Rough figures, taken from calculations and perturbed at random

| Compound | Case | Functional | Result |
|---|---|---|---|
| 4H-SiC | Al occupying one Si site as a nearest neighbour of a single Al atom replacing Si | approximate HSE06 | charge-neutral pair binding energy 0.24 eV |
| m-HfO2 | H at an interstitial site immediately neighbouring the N_O substitutional defect | approximate HSE06 | binding energy (positive if they attract) (between neutral defects) 5.22 eV |